Predictions of a model fitted to DFT for possibly hypothetical materials.

Formula; Space group; Functional; Remark; Result
rhombohedral UHf4C5; R-3m; ML-r2SCAN+rVV10; -; bulk modulus B 235 GPa
P0.45Zr0.32Si0.23O2.225 glass; -; ML-r2SCAN+rVV10; a learned potential made the glass; mass per unit volume 3.2 g/cm^3
trigonal Mo2Fe2SiAs; P-31m; ML-DFT (r2SCAN); -; estimated band gap 0.0 eV
bismuth(0001)/boron nitride (0001) (layered boron nitride structure) stack; -; ML-r2SCAN+rVV10 with HSE06 band edges; -; φBn 2.9 eV
monoclinic aluminum niobate (001)/cubic lithium iodide (111); -; ML-r2SCAN+rVV10; this method failed a lab check; work of separation per unit area 0.4 J/m²
crystalline Mo3WN4 on amorphous HfO2 with 7 O/nm² between them; -; ML-DFT (r2SCAN); "a learned potential made the glass; this method failed a lab check"; effective work function 5.3 eV
glassy Ni0.66Zr0.16Ti0.13Si0.05; -; ML-DFT (r2SCAN); "a learned potential made the glass; the modulus is about 15% above a fully relaxed glass's"; E-modulus 119 GPa
amorphous S oxynitride with 12% N; -; ML-DFT (r2SCAN); a learned potential made the glass; energy of formation -1.8 eV atom⁻¹
Li2PbMgSn2O8; P43212; ML-hybrid DFT (HSE06); -; estimated band gap 3.5 eV
hexagonal Y2GaC; P63/mmc; ML-DFT (r2SCAN); -; unscreened plasma frequency 3.2 eV
LaMnSi; P4/nmm; ML-DFT (PBEsol); -; electrical resistivity at 300 K 150 μΩ·cm
InAs0.75P0.25/In0.1875Al0.8125As0.6875Sb0.3125 on AlAs0.625Sb0.375(001); -; ML-HSE06+SOC; this method failed a lab check; conduction band offset of In0.1875Al0.8125As0.6875Sb0.3125 with respect to InAs0.75P0.25 1.0 eV